Estimates for ideal, clean interfaces

{"compound": "Cmcm BaPd(010) on P4/mmm MnPt(101)", "method": "ML-predicted r²SCAN+rVV10", "work of separation per unit area [J/m²]": 1.51}